Surrogate-model predictions

zinc-blende InP (F-43m), As on P's site next to Ga on P's site by estimated HSE06 (remark: shallow levels aren't counted) => ε(+1/0) − E_V 0.54 eV
4H-SiC, Ga on the Si sublattice next to the N_i defect by surrogate HSE06 (remark: shallow levels aren't counted) => energy of the 0/-1 transition above the valence band top 1.75 eV
SiGe, ordered as zinc blende (the real alloy is random), S on Ge's site next to a vacancy of Si by ML-predicted HSE06 => stabilization energy of the pair in S_Ge(+1) + v_Si(-1) → S_Ge–v_Si(0) 2.53 eV
monoclinic Ga2O3, Mo_Ga-V_Ga complex by ML-HSE06 (remark: shallow levels aren't counted) => +1/0 level, VBM-referenced 1.22 eV
rock-salt MgO, nearest-neighbor pair of a nickel atom at an interstitial site and tin at a magnesium site by ML-predicted HSE06 => binding energy (attraction positive) for Sn_Mg(-1) + Ni_i(0) + e⁻ → Sn_Mg–Ni_i(-2) 0.92 eV
wurtzite GaN (P63mc), Al on Ga's site next to Si on N's site by ML-estimated HSE06 => binding energy for E_F pinned at the conduction band's bottom -0.22 eV
C (Fd-3m), carbon atom at an interstitial site paired with an extra, interstitial chlorine atom by estimated HSE06 => binding energy (positive if they attract) (C_i(-1) + Cl_i(0) → C_i–Cl_i(-1)) 4.84 eV
TiO2, Ag interstitial in the +3 charge state, rutile by estimated r2SCAN => hopping barrier for long-range diffusion 0.69 eV